Estimates for ideal, clean interfaces

| Compound | Theory | Remark | Interfacial work of separation [J m⁻²] |
|---|---|---|---|
| NbTe2(20-1) on Ru(0001) | surrogate r²SCAN+rVV10 | - | 1.9 |
| P63/mmc Ti(10-10) on I4/mmm Ca4As2O(103) | surrogate r²SCAN+rVV10 | this method failed a lab check: work of separation | 2.1 |
| Pm-3m NdZn(100) on I-4 ZnGa2S4(100) | surrogate r²SCAN+rVV10 | this method failed a lab check: work of separation | 2.1 |
| Fm-3m Rh(110) on I4/mmm Ca2ZnN2(001) | surrogate r²SCAN+rVV10 | this method failed a lab check: work of separation | 2 |